Approximate values: calculated results with some random noise added.

Approximate r²SCAN lowest energy found relative to the nearest-neighbour configuration for defects 4.87 Å apart in charge state +2 for a F atom occupying an O lattice site complexed with a Nb atom occupying a Hf lattice site in monoclinic HfO₂ (#14): -0.42 eV.
Result for F on O's site next to a vacancy of O in rutile GeO2 (P42/mnm), approximate r²SCAN level, lowest energy found relative to the nearest-neighbour configuration for defects 4.3 Å apart in charge state +3: -0.03 eV.
Evaluating the lowest energy found relative to the nearest-neighbour configuration for defects 4.56 Å apart in charge state -1 for a Ge atom occupying a Zr lattice site complexed with a La atom occupying a Zr lattice site in monoclinic ZrO₂ with approximate r²SCAN gives about 0.54 eV.
Within the approximate r²SCAN approximation, the lowest energy found relative to the nearest-neighbour configuration for defects 4.7 Å apart in charge state 0 for Mg on Ga's site next to Te on As's site in zinc-blende GaAs (F-43m) takes the value about 0.24 eV.
